Estimates, from a fitted model

ML-estimated band gap [electron-volts]:
CeO1.4S0.6: 2.43
MnMo0.5Se0.5O4 (C2/m): 2.64
rubidium dibromoiodate: 2.31
BaZn2GaN3: 1.97
Mn1.75Mg0.25SiO4: 5.13
Li0.2Cd0.95Zn0.05As2: 0.90
B1 P1 Se4: 2.18
Ba1 P1 Te3: 1.71
RuS1.98Se0.02: 1.37
Hf4 N7 Sr1 Y1: 2.17
Si0.06Ge0.94O2 (P3221): 5.57
Ca1 N14 Zr10: 1.96
Ni0.01Zn0.99I2: 4.19
Cu1 O3 Ru1: 0.42
Br11 Ni1 Sc3: 2.94
Cd0.0015Co0.1485Fe2.75O4: 1.94
Ag1 Br6 Cs2 V1 (Fm-3m): 1.82
Ga0.6Al0.4Ta4Se8: 0.19
Ba3Al2P4: 1.78
La1 Se2 Tl1 (R-3m): 1.92
Bi1 Eu2 In1 O6: 2.46
InAs0.71Sb0.29 (F-43m): 0.19
Ge4 Mn1 S11 Sb4: 1.56
Cd1 O1 Sm1 Te1: 1.91